Learned estimates of DFT results for possibly hypothetical materials (not first-principles results).

[ML-r2SCAN+rVV10 with HSE06 band edges] cubic TiN(100)/tetragonal BaZrN2(001), fit 2 (remark: this method failed a lab check): electron barrier = 0.53 eV
[ML-r²SCAN] orthorhombic NaY3O4I2 (space group Amm2, no. 38): hole mass = 1.06 m_e
[ML-r²SCAN] In3GaO6 (space group Cm), (010) surface, from the bulk band edges: ionization energy = 6.99 eV
[ML-r2SCAN+rVV10] glassy SiGaInOx (Si:Ga:In = 47:28:25) (remark: a learned potential made the glass): density = 4.09 g/cm³
[ML-HSE] rhombohedral scandium oxide (space group R-3c, no. 167), (0001) facet, from the bulk band edges: ionization energy = 5.58 eV
[ML-r2SCANh] tetragonal Al3Cd3InGa2Si3As12 (space group I-4, no. 82) (remark: without LO-TO splitting): highest zone-center phonon = 407 cm⁻¹
[an ML model of a dielectric-dependent hybrid + spin-orbit coupling] Ba0.5Ca0.5Hf0.25Sn0.75O3/BaxSr1−xTiO3 (x = 0.5) heterojunction, coherently strained to (001)-oriented BiScO3 (remark: this method failed a lab check): hole barrier from the first layer into the second = -1.01 eV
[ML-r²SCAN] amorphous SiO2/HfO2 with an oxide layer of 50% Ba and 50% Ra (remark: a learned potential made the glass; this method failed a lab check; the HfO2 is largely crystalline): threshold shift = -1.271 V